| formula | space group | case | theory | remark | result |
|---|---|---|---|---|---|
| Tl$_{3}$CrSe$_{3}$ | P2$_{1}$/m | (100) slab | ML-r2SCAN+rVV10 | - | surface energy 0.27 J m-2 |
| tetragonal GeO$_{2}$ (100) covered by Ni$_{3}$N (0001) | - | - | ML-r2SCAN+rVV10 with HSE06 band edges | this method failed a lab check | Schottky barrier Φ$_{n}$ 0.26 eV |
| Ti2V3Ru | P63/mmc | - | ML-DFT-r2SCAN | - | plasma frequency 2.82 eV |
| melt-quenched amorphous Si$_{0.69}$La$_{0.21}$Al$_{0.1}$O$_{1.85}$ | - | - | ML-DFT-HSE06 | a learned potential made the glass | estimated bandgap with tail states 5.77 eV |
| Ca2GaSc3S8 | P-1 | - | ML-DFT-r2SCAN | - | m$_{e}$* 0.88 m_0 |
| BaBeTe$_{2}$ | I-42d | Te-on-Ba antisite (Te$_{Ba}$) | ML-r2SCAN+rVV10 with HSE06 band edges | further charges may be stable | ε(0/+1) − E$_{v}$ 0.27 eV |
| Sc$_{12}$Ca$_{5}$As | R-3 | - | ML-DFT-r2SCAN | - | modulus of rigidity 21.1 GPa |
| Ru with Zn in solid solution (650 K) | - | - | ML-DFT-r2SCAN | - | GB segregation free energy -0.47 eV |
| amorphous Si85Cu15 oxynitride with 91% N | - | - | ML-r2SCAN with HSE06's shift | a learned potential made the glass; this method failed a lab check | estimated Tauc band gap 4.01 eV |
| Ag (001) deposited on Si-terminated W5Si3-structured W$_{5}$Si$_{3}$ (110) | - | - | ML-r2SCAN+rVV10 | this method failed a lab check | separation work 2.04 J m-2 |
| Y$_{4}$Er$_{5}$Bi$_{6}$Cl$_{5}$O$_{20}$ | P4/mmm | (102) slab, from the bulk band edges | ML-DFT-r2SCAN | 4f levels left out | valence band maximum below the vacuum level 5.37 eV |
| Ga$_{0.6875}$Al$_{0.3125}$As/In$_{0.3125}$Ga$_{0.6875}$As$_{0.75}$Sb$_{0.25}$ interface, pseudomorphic on GaAs(001) | - | - | ML-HSE06+SOC | this method failed a lab check | ΔE$_{v}$ (Al$_{0.3125}$Ga$_{0.6875}$As relative to In$_{0.3125}$Ga$_{0.6875}$As$_{0.75}$Sb$_{0.25}$) -0.69 eV |
| Na (110) deposited on TiO2-terminated cubic perovskite-structured BaTiO$_{3}$ (001) | - | - | ML-r2SCAN+rVV10 with HSE06 band edges | - | Schottky barrier Φ$_{n}$ -0.29 eV |
| Ba$_{2}$AgZn | Amm2 | (010) slab | ML-DFT-r2SCAN | - | meta-GGA (r2SCAN) adsorption energy for *S -2.98 eV |
| Rb2ZrBr6 | Fm-3m | - | ML-r2SCAN+rVV10 | without LO-TO splitting | highest phonon wavenumber at q = 0 (without LO–TO splitting) 235 cm⁻¹ |
| MgHf$_{4}$N$_{5}$ | C2/m | (001) slab | ML-RPBE | - | DFT (RPBE) adsorption energy for H* -0.75 eV |